Properties predicted by machine learning for possibly hypothetical materials.

Task: estimate the ML-r2SCAN meta-GGA result for Co3RhAl4 (P4/mmm).
Answer: enthalpy of formation -0.69 eV per atom